{"formula": "Al4SiO8", "sg": "#12", "xc": "ML-DFT (r2SCAN)", "static dielectric constant": 8.2}
{"formula": "Ba12Sr2Hf3As20", "sg": "#218", "xc": "ML-HSEsol", "static dielectric constant": 16.0}
{"formula": "HoGeAsS4", "sg": "P21", "xc": "ML-r2SCAN and r2SCAN+rVV10", "static dielectric constant": 13.3}
{"formula": "MgGeAs2O6", "sg": "#156", "xc": "ML-DFT (r2SCAN)", "static dielectric constant": 8.1}
{"formula": "Rb2HfW3O12", "sg": "#166", "xc": "ML-DFT (r2SCAN)", "static dielectric constant": 48.5}
{"formula": "CdZn3S4", "sg": "Pm", "xc": "ML-DFT (r2SCAN)", "static dielectric constant": 8.8}
{"formula": "LaMg3AlTi3O12", "sg": "R-3", "xc": "ML-hybrid DFT (HSE06)", "static dielectric constant": 35.1}
{"formula": "ordered RbBaSb0.5P0.5", "sg": "#75", "xc": "ML-r2SCANh", "static dielectric constant": 13.9}